Ag2NiCo [P4/mmm] | ML-r²SCAN | plasma frequency: 6.1 eV
SbAu3Mg2 [C2/c] | ML-r²SCAN | plasma frequency: 4.7 eV
Sc4GaCBi [Cmcm] | ML-r²SCAN | plasma frequency: 1.0 eV
ScU7Sn4Ru8 [P2/m] | ML-r²SCAN | plasma frequency: 1.7 eV